Output of a DFT surrogate for real and hypothetical materials (not simulated directly)

Calculations on Ag$_4$BaZn$_4$ (#87) with ML-r2SCAN yield a plasma frequency of 4.80 eV.
With ML-r2SCAN, we obtain for a film of TaPt$_3$ on InGaP$_2$(001) an interface energy of 0.85 J/m².
Calculations on pyrochlore O$_7$Ru$_2$Sm$_2$ with ML-r2SCAN yield a bulk modulus of 202 GPa.
With ML-r2SCAN, we obtain for AgCuGa$_4$ (#123) a plasma frequency of 7.73 eV.